# Output of a DFT surrogate for possibly hypothetical materials

Task: estimate the ML-r2SCAN with HSE06's shift result for a-Ta₀.₇₄La₀.₂₆O₂.₂₄ (remark: a learned potential made the glass; this method failed a lab check).
Answer: estimated band gap energy by the Tauc method 4.84 eV

Q: What does ML-r2SCAN give for the Ti-Fe-Co-Ir compound Ti₉Fe₃Co₂Ir₈ [Cm, No. 8]?
A: The ω_p is 2.59 eV.